# A fitted model's guesses (not simulated directly)

Crystal, Space group, Theory, Remark, Result
As4O5Sb6Se10, R3, ML-DFT (r2SCAN), -, ΔE_f -0.54 eV atom⁻¹
Al2S5SrZn, I4/mcm, ML-DFT (r2SCAN), -, effective mass of a hole (m*_h) 1.28 m₀
Cl2CsF2Y, P4/mmm, ML-hybrid DFT (HSE06), -, estimated band gap 6.73 eV
P2Ra2S6, R-3m, ML-r2SCAN+rVV10, -, "isotopically pure average lattice thermal conductivity at 300 K (r2SCAN, BTE) 1.30 W m⁻¹ K⁻¹"
bilayer HgO, -, ML-r2SCAN+rVV10, this method failed a lab check, work of separation W_sep 0.451 J m⁻²
"amorphous BLaHfSrOxNy (B:La:Hf:Sr = 33:31:25:11, O:N = 71:29)", -, ML-r2SCAN+rVV10, a learned potential made the glass, formation energy per atom (E_form) -2.79 eV atom⁻¹
EuHI, P4/nmm, ML-r2SCAN and HSE06, -, high-frequency dielectric constant 4.50
amorphous Si0.41Y0.31Al0.28O1.705, -, an ML model of a learned potential, -, density ρ 3.40 g/cc
"La0.5Bi0.5Al0.25Sc0.75O3/NaTaO3 interface, strained to SrHf0.75Ti0.25O3 (001)", -, an ML model of a dielectric-dependent hybrid with spin–orbit coupling, this method failed a lab check, band offset CBM(second layer) − CBM(first layer) -0.30 eV
Al3Eu2F18Y, P1, ML-DFT (r2SCAN), -, effective mass of electrons 32 m₀
P63mc MoN(11-20) on Pmn21 Ag3AsS4(010), -, ML-r2SCAN+rVV10 with HSE06 band edges, this method failed a lab check, n-type Schottky barrier 0.64 eV
LaAl0.25In0.75O3/SrHfO3 on KTaO3(001), -, an ML model of a dielectric-dependent hybrid with spin–orbit coupling, this method failed a lab check, band offset CBM(second layer) − CBM(first layer) 0.27 eV